The ML-estimated conduction-band effective mass of Mn4Se5 is on the order of 0.68 m₀.